Estimates, from a fitted model

Columns: ML-estimated bulk modulus [GPa]; ML-estimated highest phonon frequency [cm-1]
RuS₁.₈₈₁₆O₀.₀₃₈₄ = 190, 467
Ba2HoIrO6 = 160, 756
P₂Yb₃ = 64, 246
Cs₃C₂ = 14, 1144
MnBi2Se5 = 34, 200
Y2Te3P6S15 = 17, 606
Li₀.₉₇Ni₀.₄₂Mn₁.₂₁Fe₀.₄O₄ = 130, 669
C2N4S = 10, 2496
Na₃Sr₆Si₈Bi₃O₂₀ = 70, 1000
CuGe2 = 90, 246
BaSr₂Cu₂Sb₂O₈ = 90, 682
Zn₂PdO₄ = 170, 629
Mn₀.₀₆Co₀.₉₄As₀.₉₆₈ (P6₃/mmc, No. 194) = 140, 324
MgAsO₂ = 72, 747
PdMnN2 = 180, 702
Ni₂W₃O = 320, 468